Machine-learning estimates, not calculations

hafnon (hafnium silicate), pair made of Re incorporated on the Hf sublattice and Br incorporated on the O sublattice / ML-estimated HSE (remark: shallow levels aren't counted) / donor ionization energy (+/0) 2.6 eV
ordered Hf0.5Zr0.5O2 (space group Pc, #7), pair made of a H interstitial and Fe incorporated on the Hf sublattice, chemically ordered alloy / ML-estimated HSE (remark: shallow levels aren't counted) / E_CBM - E(0/-) 2.67 eV